Estimated by a model fitted to DFT

When a NbP (103)/KNdS$_2$ (10-11) junction is calculated with estimated r2SCAN+rVV10 (remark: this method failed a lab check: work of separation), the work per unit area to separate the interface into two free surfaces is 0.52 J m-2. We ran estimated r2SCAN+rVV10 on Al (111) in contact with Sr-ended SrVO$_3$ (001) (remark: this method has passed no lab check, and failed one on pairs that react) and found that its reversible work per unit area to separate the interface into two free surfaces is 0.86 J m-2. When Sr (111) in contact with CaMoO$_4$ (112) is calculated with estimated r2SCAN+rVV10 (remark: this method failed a lab check: a work of adhesion's change between two substrates), the reversible work per unit area to separate the interface into two free surfaces is 1.22 J m-2. We ran estimated r2SCAN+rVV10 on a SrS (100)/cubic C (111) junction and found that its work per unit area to separate the interface into two free surfaces is 1.08 J m-2. When a Ni$_2$In$_3$ (10-10)/AlAs (110) junction is calculated with estimated r2SCAN+rVV10 (remark: this method failed a lab check: work of separation), the work per unit area to separate the interface into two free surfaces is 1.39 J m-2. We ran estimated r2SCAN+rVV10 on a hexagonal Co (10-10)/PtSn (10-10) junction and found that its work per unit area to separate the interface into two free surfaces is 2.79 J m-2. When a MnIr (110)/RbErS$_2$ (0001) junction is calculated with estimated r2SCAN+rVV10 (remark: this method failed a lab check: work of separation), the work per unit area to separate the interface into two free surfaces is 0.37 J m-2. We ran estimated r2SCAN+rVV10 on a TiO (201)/LaS (100) junction and found that its work per unit area to separate the interface into two free surfaces is 1.6 J m-2. We ran estimated r2SCAN+rVV10 on a RbI (110)/Cu$_2$O (110) junction and found that its work per unit area to separate the interface into two free surfaces is 0.8 J m-2. We ran estimated r2SCAN+rVV10 on a PdCoO$_2$ (01-12)/LuRh$_2$ (111) junction and found that its work per unit area to separate the interface into two free surfaces is 3.26 J m-2. We ran estimated r2SCAN+rVV10 on a Sr$_3$Ti$_2$O$_7$ (001)/ThCl$_4$ (001) junction and found that its work per unit area to separate the interface into two free surfaces is 0.87 J m-2. We ran estimated r2SCAN+rVV10 on Pnnm RuSb2(010) on P-3m1 Mg3Sb2(01-11) and found that its work per unit area to separate the interface into two free surfaces is 0.85 J m-2.